Properties predicted by machine learning:

[ML-r2SCAN] CaCu4Mo4 (130) surface (I4/m): surface energy per unit area = 1.76 J m⁻²
[ML-r2SCAN+U] ThNb2O4 (331) surface (Fd-3m): surface energy per unit area = 1.40 J m⁻²
[ML-r2SCAN] Mg32O16TeSe15 (I-4), (110) surface: surface energy per unit area = 0.77 J m⁻²
[ML-r2SCAN] LiRuC2 (Fm-3m), (100) surface: surface energy per unit area = 0.98 J m⁻²